# Surrogate-model predictions

InAs/Al0.8125Ga0.1875As0.25Sb0.75 on GaAs(001); ML-HSE06 + SOC (remark: this method failed a lab check); electron barrier from the first layer into the second 0.69 eV
Hg0.6875Zn0.3125S0.5Te0.5/Al0.1875In0.8125Sb, pseudomorphic on GaSb(001); ML-HSE06 + SOC (remark: this method failed a lab check); electron barrier from the first layer into the second 0.86 eV
In0.5625Ga0.4375As0.5625P0.4375/In0.375Al0.5625Ga0.0625As, pseudomorphic on In0.125Ga0.875As(001); ML-HSE06 + SOC (remark: this method failed a lab check); electron barrier from the first layer into the second 0.42 eV
Ge0.1875Si0.8125/Ge0.75Si0.25, pseudomorphic on Al0.6875Ga0.3125As(001); ML-HSE06 + SOC (remark: this method failed a lab check); electron barrier from the first layer into the second 0.53 eV